Neural-network predictions for possibly hypothetical materials (not calculations)

Q: What does ML-r²SCAN give for LiTeO$_2$Br (P2$_1$/m, monoclinic)?
A: The hole mass is 1.23 m_e.

Task: estimate the ML-r²SCAN result for P and Nb on each other's sites in TaNbP2 (P4/mmm) (charge: 0).
Answer: energy to exchange two nearby atoms 4.26 eV

Task: estimate the ML-r2SCAN with HSE06 band edges result for a Si self-interstitial in barium thiosilicate (Pnma, orthorhombic) (remark: further charges may be stable).
Answer: transition level above valence band (0/-1) 2.59 eV

Q: What does ML-r2SCAN with HSE06's shift give for glassy Li$_2$O-BaO-Na$_2$O (28.1 mol% Li$_2$O and 20 mol% Na$_2$O, balance BaO) (remark: a learned potential made the glass; this method failed a lab check)?
A: The predicted Tauc gap is 3.67 eV.